Formula & Symmetry & Functional & Shear modulus [GPa] \\
\hline
Al2Co6SiGe9 & P-6m2 & ML-r²SCAN & 77 \\
VTe$_{5}$ & P2$_{1}$/m, no. 11 & ML-r2SCAN+rVV10 & 12.6 \\
CoPd$_{2}$O$_{6}$ & P$\bar{3}$1m, no. 162 & ML-r2SCAN+U & 45.1 \\
Zr$_{3}$GeB$_{2}$ & P6$_{3}$/mmc, no. 194 & ML-r²SCAN & 97 \\
Al7SiTc3B2 & I4/mmm & ML-r²SCAN & 105 \\
Mn$_{15}$Zn$_{3}$CoCu$_{2}$O$_{32}$ & Pccm, no. 49 & ML-r2SCAN+U & 68 \\
MnBa$_{3}$O$_{4}$ & Pm$\bar{3}$m, no. 221 & ML-r2SCAN+U & 40.9 \\
TaTi$_{4}$V & Pca2$_{1}$, no. 29 & ML-r2SCAN+rVV10 & 45.1 \\
Hf$_{2}$NbGaCoNi$_{2}$ & P3m1, no. 156 & ML-r²SCAN & 78 \\
Ti$_{9}$Pt$_{2}$C$_{8}$ & I4/mmm, no. 139 & ML-r²SCAN & 150 \\
LaNiInRuO6 & P2/c & ML-r²SCAN & 61 \\
Ta$_{14}$Ag$_{7}$Te$_{29}$ & P3$_{1}$, no. 144 & ML-r2SCAN+rVV10 & 24.1 \\